Estimated by a model fitted to DFT

When a TbMg(100)/CaCN$_{2}$(01$\bar{1}$2) stack is calculated with ML-predicted r2SCAN+rVV10 (remark: this method failed a lab check: work of separation), the separation work is 1.12 J/m².
When a FePt(100)/TiAlN$_{2}$(001) [rock salt (100)] stack is calculated with ML-predicted r2SCAN+rVV10, the separation work is 2.98 J/m².
When a Pt$_{3}$Si(11$\bar{1}$)/Cr$_{2}$AlC(0001) stack is calculated with ML-predicted r2SCAN+rVV10, the separation work is 4.97 J/m².
When a triclinic HfZrO$_{4}$(001) [baddeleyite (001)]/CaMoO$_{4}$(001) stack is calculated with ML-predicted r2SCAN+rVV10, the separation work is 2.27 J/m².
When a BAs(110)/Bi$_{2}$MgO$_{6}$(100) stack is calculated with ML-predicted r2SCAN+rVV10, the separation work is 3.97 J/m².
We ran ML-predicted r2SCAN+rVV10 on a SiC$_{2}$N$_{4}$(110)/Na$_{2}$PtO$_{2}$(001) stack and found that its separation work is 0.42 J/m².
When a Ni(111)/Ta-terminated Ta$_{2}$N(0001) stack is calculated with ML-predicted r2SCAN+rVV10 (remark: this method has passed no lab check, and failed one on pairs that react), the ideal work of separation (W$_{sep}$) is 5.64 J/m².
When a Sr$_{3}$V$_{2}$O$_{8}$(01$\bar{1}$2)/Gd$_{2}$O$_{3}$(110) stack is calculated with ML-predicted r2SCAN+rVV10, the separation work is 1.62 J/m².
We ran ML-predicted r2SCAN+rVV10 on a CrB(021)/YPO$_{4}$(110) stack (remark: this method failed a lab check: work of separation) and found that its separation work is 1.53 J/m².
We ran ML-predicted r2SCAN+rVV10 on P6/mmm ZrB2(10-11) on R-3 BaSnF6(01-12) (remark: this method failed a lab check: work of separation) and found that its separation work is 1.54 J/m².
We ran ML-predicted r2SCAN+rVV10 on a rhombohedral Ga$_{2}$O$_{3}$(01$\bar{1}$2)/MgPSe$_{3}$(0001) stack and found that its separation work is 0.36 J/m².
When Fm-3m ZrN(100) on F-43m SiC(100) is calculated with ML-predicted r2SCAN+rVV10 (remark: this method failed a lab check: work of separation), the separation work is 3.55 J/m².